Machine-learning estimates, not calculations

Calculations on K (110) on CdSnAs2 (110) with ML-estimated r2SCAN+rVV10 (remark: this method failed a lab check: work of separation) yield a work of separation of 1.2 J/m².

Calculations on TiH2 (101) on ScB2 (0001) with ML-estimated r2SCAN+rVV10 yield a work of separation of 5.4 J/m².

With ML-estimated r2SCAN+rVV10, we obtain for Fm-3m Ag(110) on I-42d CuAlTe2(110) (remark: this method failed a lab check: work of separation) a work of separation of 0.9 J/m².

Calculations on Im-3m V(110) on Cmcm ZrSi2(001) with ML-estimated r2SCAN+rVV10 yield a work of separation of 3.9 J/m².

With ML-estimated r2SCAN+rVV10, we obtain for WO3 (001) on BaHI (001) a work of separation of 0.2 J/m².

Calculations on P-4m2 AlGaAs2(112) [zincblende (110)] on I4mm Pb2ZrTiO6(100) [perovskite (110)] with ML-estimated r2SCAN+rVV10 yield a work of separation of 1.6 J/m².

With ML-estimated r2SCAN+rVV10, we obtain for CoGa (110) on Pt2Te3 (0001) a work of separation of 1 J/m².

With ML-estimated r2SCAN+rVV10, we obtain for Cr (110) on LaSb5O12 (10-14) (remark: this method failed a lab check: work of separation) a work of separation of 3.6 J/m².

Calculations on Sr3P2O8 (0001) on PtS2 (0001) with ML-estimated r2SCAN+rVV10 yield a work of separation of 0.3 J/m².

With ML-estimated r2SCAN+rVV10, we obtain for P42/mnm SnO2(100) on Fm-3m RbBr(100) a work of separation of 0.4 J/m².

With ML-estimated r2SCAN+rVV10, we obtain for NbSe2 (0001) on CuFeO2 (01-12) (remark: this method failed a lab check: work of separation) a work of separation of 0.6 J/m².

Calculations on Sr(111) on HfO2(001) (tetragonal zirconia structure) with ML-estimated r2SCAN+rVV10 (remark: this method failed a lab check: a work of adhesion's change between two substrates) yield a work of separation of 1.3 J/m².

Calculations on Fm-3m Ag(111) on P-3m1 CaI2(0001) with ML-estimated r2SCAN+rVV10 (remark: this method failed a lab check: work of separation) yield a work of separation of 0.3 J/m².

Calculations on AgAlS2 (101) on SrCN2 (01-12) with ML-estimated r2SCAN+rVV10 yield a work of separation of 0.8 J/m².

Calculations on I-4 Cu2ZnSnS4(001) on Fm-3m NdN(100) with ML-estimated r2SCAN+rVV10 yield a work of separation of 1.5 J/m².

Calculations on P63/mmc Os(10-10) on I4/mmm Sr2ZnN2(110) with ML-estimated r2SCAN+rVV10 (remark: this method failed a lab check: work of separation) yield a work of separation of 2.1 J/m².